Estimates for ideal, clean interfaces

F-43m BP(110)/Pnnm OsSb2(110) stack; ML-predicted r2SCAN+rVV10; work of separation per unit area 1.9 J/m²
Pmn21 Cu2CdSiSe4(010)/I4/m Ga2Te5(100) stack; ML-predicted r2SCAN+rVV10; work of separation per unit area 0.3 J/m²
Cmcm ScGe2(010)/Fm-3m Ir2P(110) stack; ML-predicted r2SCAN+rVV10; work of separation per unit area 3.7 J/m²
P-3m1 PtSe2(0001)/R-3m TlSbTe2(0001) stack; ML-predicted r2SCAN+rVV10 (remark: this method failed a lab check: work of separation); work of separation per unit area 0.3 J/m²
Pm-3m MgPd(110) on Ibam SiSe2(110); ML-predicted r2SCAN+rVV10 (remark: this method failed a lab check: work of separation); work of separation per unit area 0.5 J/m²
Pnna GeAsSe(001) on P-1 HfZrO4(001) [baddeleyite (001)]; ML-predicted r2SCAN+rVV10; work of separation per unit area 0.5 J/m²
P-31m Ta2N(10-10) on Fm-3m NaF(100); ML-predicted r2SCAN+rVV10 (remark: this method failed a lab check: work of separation); work of separation per unit area 0.7 J/m²
Pm-3m YPt3(100)/P-3m1 AgScSe2(0001) stack; ML-predicted r2SCAN+rVV10 (remark: this method failed a lab check: work of separation); work of separation per unit area 1.6 J/m²
Pbcn W2C(010)/Pbcn Mo2C(111) stack; ML-predicted r2SCAN+rVV10; work of separation per unit area 5.2 J/m²
I-42m Cu2HgSiTe4(001)/I4/mmm SnF4(001) stack; ML-predicted r2SCAN+rVV10; work of separation per unit area 0.2 J/m²
P-3m1 Co2AlSi2(0001)/P-6m2 TaN(10-10) stack; ML-predicted r2SCAN+rVV10; work of separation per unit area 1.7 J/m²
Im-3m Ir3Ge7(110) on R-3m KYS2(10-14); ML-predicted r2SCAN+rVV10 (remark: this method failed a lab check: work of separation); work of separation per unit area 0.8 J/m²
Fm-3m GdSb(100) on P63/mmc Hf2S(10-10); ML-predicted r2SCAN+rVV10; work of separation per unit area 2.1 J/m²
Cmc21 Ag2GeS3(100)/F-43m GaAs(110) stack; ML-predicted r2SCAN+rVV10; work of separation per unit area 0.4 J/m²
I-42d CuInSe2(110)/F-43m BeS(110) stack; ML-predicted r2SCAN+rVV10; work of separation per unit area 0.2 J/m²
F-43m InAs(100) on Pnnm CaCl2(110); ML-predicted r2SCAN+rVV10; work of separation per unit area 0.3 J/m²
P63/m Nb3Se4(10-10)/Im-3m Ta(100) stack; ML-predicted r2SCAN+rVV10; work of separation per unit area 2.2 J/m²
Im-3m Cs(110)/R-3c TeO3(01-12) stack; ML-predicted r2SCAN+rVV10 (remark: this method failed a lab check: work of separation); work of separation per unit area 2.5 J/m²
Pbcn Mo2C(010)/Im-3m Li(110) stack; ML-predicted r2SCAN+rVV10; work of separation per unit area 2.6 J/m²
Pm-3m YPt3(110)/Fd-3m PrPt2(110) stack; ML-predicted r2SCAN+rVV10; work of separation per unit area 4.2 J/m²
P4/nmm LaOBr(001)/I-42d CdSnAs2(100) stack; ML-predicted r2SCAN+rVV10; work of separation per unit area 0.3 J/m²
Cmcm ZrSi2(021)/R-3m Bi2Te2Se(0001) stack; ML-predicted r2SCAN+rVV10 (remark: this method failed a lab check: work of separation); work of separation per unit area 0.5 J/m²
Fm-3m HfN(100) on P63/mmc AuSn(10-10); ML-predicted r2SCAN+rVV10; work of separation per unit area 1.5 J/m²
I4/mmm NbPd3(101) on P42/mnm MoO2(100); ML-predicted r2SCAN+rVV10; work of separation per unit area 3 J/m²
Pm-3m ScPd3(111)/P63/mmc Mg(0001) stack; ML-predicted r2SCAN+rVV10; work of separation per unit area 2.6 J/m²
Fm-3m Rh2P(110)/P-3m1 Ag2F(10-10) stack; ML-predicted r2SCAN+rVV10; work of separation per unit area 1.7 J/m²
P63/mmc Tm(10-10)/Pnnm Pd2B(101) stack; ML-predicted r2SCAN+rVV10; work of separation per unit area 3.8 J/m²
P4/mmm FePt(001) on Fm-3m Co2MnSn(111); ML-predicted r2SCAN+rVV10; work of separation per unit area 5 J/m²
P63/mmc NiAs(10-11) on P-62m TaN(11-20); ML-predicted r2SCAN+rVV10; work of separation per unit area 1.7 J/m²
Pm-3n Nb3Au(110)/Cmcm Nb2B3(010) stack; ML-predicted r2SCAN+rVV10; work of separation per unit area 4.7 J/m²
F-43m AlSb(110) on R-3m RbTbS2(10-14); ML-predicted r2SCAN+rVV10; work of separation per unit area 0.5 J/m²
P63/mmc Ru(0001)/P-3m1 BaMg2Bi2(10-11) stack; ML-predicted r2SCAN+rVV10 (remark: this method failed a lab check: work of separation); work of separation per unit area 1.9 J/m²